A fitted model's guesses for materials that may not exist (not simulated directly):

With ML-r2SCAN+rVV10, we obtain for monolayer ZrS2 on VN(100) a W_ad (unrelaxed) of 0.9 J/m².

Calculations on the Ti3C2Cl2/1L-MoTe2 junction with ML-r2SCAN+rVV10 yield a W_ad (unrelaxed) of 0.3 J/m².

Calculations on monolayer ZrNCl on MoSi2(110) with ML-r2SCAN+rVV10 yield a W_ad (unrelaxed) of 0.4 J/m².

With ML-r2SCAN+rVV10, we obtain for monolayer MoSe2 on W(100) a W_ad (unrelaxed) of 2.1 J/m².

Calculations on the Co (0001)/1L-GaS junction with ML-r2SCAN+rVV10 yield a W_ad (unrelaxed) of 0.9 J/m².

With ML-r2SCAN+rVV10, we obtain for the Tl (0001)/1L-BiOCl junction a W_ad (unrelaxed) of 0.3 J/m².

With ML-r2SCAN+rVV10, we obtain for the CuZn (110)/1L-GeSe junction a W_ad (unrelaxed) of 1.1 J/m².

With ML-r2SCAN+rVV10, we obtain for the graphite/1L-SnO junction a W_ad (unrelaxed) of 0.2 J/m².